Estimates, from a fitted model

Columns: ML-estimated thermal conductivity [W/(m K)]; ML-estimated volume per atom [Å³]
Mg2As7Ni12, 6.3 13.32
Eu₃Ge₂As₄, 1.92 25.7
Yb0.1Al0.9N, 12.9 10.88
Mn12P7Y2, 3.77 13.57
CuI₀.₉₅P₀.₀₅, 1.00 27.7
Sc₂Ge₂O₇, 7.2 12.13
Sr₈Sb₃Fe₁₅P₉, 2.93 18.47
Ba₂Nd₀.₀₃Mn₀.₉₇MoO₆, 2.40 13.74